Within ML-r2SCAN, Cs4GeO4 [Fmmm] is found to have a shear modulus of 9.0 GPa.